Source of all values: a machine-learned model estimating the named method's output, not calculations or measurements. Some random noise has been added.

Density functional theory with surrogate HSE06 puts the binding energy (separated minus paired, all defects neutral) for W on the Si sublattice directly beside a vacant Hf site in hafnon, HfSiO4 at 5.26 eV.
The surrogate HSE06 result for the pair binding energy (neutral charge states, negative if unbound) of one Mn atom in an interstitial position and a single Fe atom replacing Hf on neighbouring sites in polar orthorhombic HfO2 is 6.6 eV.
Our surrogate HSE06 estimate of the pair binding energy (neutral charge states, negative if unbound) for a single Ni interstitial and the N_O substitutional defect in adjacent positions in the θ-Al2O3 lattice is about 4.1 eV.
For reference, the surrogate HSE06 defect-defect binding energy for Se at a site normally held by O next to a single C atom replacing Hf in monoclinic HfO2 (remark: all defects neutral) is 1.5 eV.
Using surrogate HSE06, we find that the binding energy for the 1NN complex of one S atom in place of a host O atom with Bi at a site normally held by In in In2O3 (remark: all defects neutral) is about -0.19 eV.
For the binding energy for the nearest-neighbour pair of substitutional S on the C site and the P-on-C substitution in 3C-SiC (remark: all defects neutral), the surrogate HSE06 value is about 0.9 eV.
As for Pd at an interstitial site paired with Pt occupying one Ga site at nearest-neighbour distance in InGaAs2 (P-4m2), the complex binding energy (sum of the two neutral formation energies minus that of the neutral pair) with surrogate HSE06 comes out at 1.01 eV.
For a complex of Ta at an interstitial site and the Re_Cu substitutional defect at nearest-neighbour separation in cuprite Cu2O, the complex binding energy (sum of the two neutral formation energies minus that of the neutral pair) at the surrogate HSE06 level of theory is about 1.9 eV.
For the pairwise binding energy for the nearest-neighbour configuration of a vacant Si site and interstitial Cu in SiC (F-43m) (remark: all defects neutral), the surrogate HSE06 value is 6.25 eV.
For the pairing energy (isolated neutral defects minus neutral pair, positive if bound) of a pair of adjacent defects in fluorite CeO2 comprising As occupying one O site and Na occupying one Ce site, surrogate HSE06 yields about 3.30 eV.
In surrogate HSE06, the complex binding energy (sum of the two neutral formation energies minus that of the neutral pair) associated with the Al monovacancy paired with Fe substituting for La at nearest-neighbour distance in LaAlO3 (R-3c) is 0.9 eV.
As for a single Co interstitial and La at a site normally held by Ga on neighbouring sites in zinc-blende GaP, the binding energy (neutral pair relative to its separate neutral parts, positive if bound) with surrogate HSE06 comes out at about 0.8 eV.
Density functional theory with surrogate HSE06 puts the complex binding energy (sum of the two neutral formation energies minus that of the neutral pair) for one Na atom in place of a host Al atom and one Mn atom in place of a host La atom in adjacent positions in the rhombohedral LaAlO3 lattice at about 1.1 eV.
Q: What is the surrogate HSE06 pair dissociation energy (energy needed to split the neutral pair into isolated neutral defects) for an extra Ru atom between lattice sites adjacent to the Si_C substitutional defect in C (Fd-3m)? A: 0.03 eV.
What does surrogate HSE06 give for the pair binding energy (energy of the isolated neutral defects minus that of the neutral pair) of N at a site normally held by S as a nearest neighbour of one Zn atom in an interstitial position in ZnS? 3.7 eV.
For reference, the surrogate HSE06 defect-pair binding energy for the nearest-neighbour pair of Mo substituting for W and one Mo atom adsorbed on the sheet in monolayer WS2 (remark: all defects neutral) is 1.64 eV.
With surrogate HSE06, the binding energy (separated minus paired, all defects neutral) for the nearest-neighbour pair of the V_C defect and the Au-on-Si substitution in 4H-SiC is 5.4 eV.
